Estimated by a model fitted to DFT

| Formula | Space group | Case | Method | Binding energy (positive if they attract) (between neutral defects) [eV] |
|---|---|---|---|---|
| α-alumina | R-3c | vanadium at an interstitial site paired with Re substituting for Al | surrogate HSE | 2.14 |